{"formula": "cubic Na(100)/rhombohedral AgScO2(01-12)", "xc": "ML-r2SCAN+rVV10 with HSE06 band edges", "remark": "this method failed a lab check", "n-type barrier height [eV]": 0.66}
{"formula": "Fm-3m Cu(100) on P63mc PbI2(0001) [4H polytype]", "xc": "ML-r2SCAN+rVV10 with HSE06 band edges", "remark": "this method failed a lab check", "n-type barrier height [eV]": -0.35}
{"formula": "I41md NbP(001) on Pnma Sb2Se3(100)", "xc": "ML-r2SCAN+rVV10 with HSE06 band edges", "remark": "this method failed a lab check", "n-type barrier height [eV]": 0.70}
{"formula": "trigonal PtTe2(0001)/cubic CdTe(110)", "xc": "ML-r2SCAN+rVV10 with HSE06 band edges", "remark": "this method failed a lab check", "n-type barrier height [eV]": 0.42}
{"formula": "cubic CoSi(100)/orthorhombic LaYO3(100)", "xc": "ML-r2SCAN+rVV10 with HSE06 band edges", "remark": "this method failed a lab check", "n-type barrier height [eV]": 2.80}
{"formula": "trigonal ZrTe2(0001)/monoclinic ZnSiO3(010)", "xc": "ML-r2SCAN+rVV10 with HSE06 band edges", "remark": "this method failed a lab check", "n-type barrier height [eV]": 2.47}
{"formula": "orthorhombic LaRh(010)/tetragonal CdAs2(100)", "xc": "ML-r2SCAN+rVV10 with HSE06 band edges", "remark": "this method failed a lab check", "n-type barrier height [eV]": 0.06}
{"formula": "hexagonal NdGa2(10-11)/trigonal Pr2O2S(01-11)", "xc": "ML-r2SCAN+rVV10 with HSE06 band edges", "remark": "this method failed a lab check; 4f levels left out", "n-type barrier height [eV]": 1.01}
{"formula": "monoclinic Ni3Sn4(100)/orthorhombic BaSiO3(001)", "xc": "ML-r2SCAN+rVV10 with HSE06 band edges", "remark": "this method failed a lab check", "n-type barrier height [eV]": 2.21}
{"formula": "P6/mmm YCu5(10-10) on Cmc21 Cs2S3(010)", "xc": "ML-r2SCAN+rVV10 with HSE06 band edges", "remark": "this method failed a lab check", "n-type barrier height [eV]": 0.76}
{"formula": "cubic MgAg(110)/cubic LiF(100)", "xc": "ML-r2SCAN+rVV10 with HSE06 band edges", "remark": "this method failed a lab check", "n-type barrier height [eV]": 4.88}
{"formula": "hexagonal PdTe(10-10)/cubic LaAlO3(110)", "xc": "ML-r2SCAN+rVV10 with HSE06 band edges", "remark": "this method failed a lab check", "n-type barrier height [eV]": 2.21}